an ML model of a dielectric-dependent hybrid + SOC predicts that AgNbO3/Sr0.5Pb0.5Zr0.5Sn0.5O3 on SrTiO3(001) (remark: this method failed a lab check) has a hole barrier from the first layer into the second of 0.06 eV.